# ML estimates for materials that may not exist (not simulated directly)

I41/amd Sn(110) on I4/mmm Y2BiO2(103) | ML-r²SCAN+rVV10 | Φ(Sn) − Φ(Y₂BiO₂) 0.84 eV
SrCaCoN2 (space group C2/m) | ML-r²SCAN shifted to the HSE06 gap | direct absorption edge (α = 10 μm⁻¹) 2.30 eV
monoclinic Ca₃Ac₄Hf₂SbAs₈ (space group P2/m) | ML-r²SCAN+rVV10 | longitudinal sound velocity v_L 4.14 km s⁻¹
rhombohedral LaY₂MgAu₄ (space group R3̄m) | ML-DFT-r2SCAN | ρ_0λ product 19.3 ×10⁻¹⁶ Ω m²
CuGaGeS4 (space group P-1) | ML-DFT-HSE06 | real part of the refractive index 2.41
tetragonal LaMgTa₁₂Bi₃Sb₂ (space group I4/mmm) | ML-r²SCAN+rVV10 | 550 nm reflectance 48.8 %
tetragonal AmScB₁₂ (space group P4/mmm) | ML-DFT-r2SCAN | hyperbolic bandwidth 0.000 eV
Ti3IrO (space group Cmcm) | ML-DFT-r2SCAN | wavelength at the reflectance minimum 431 nm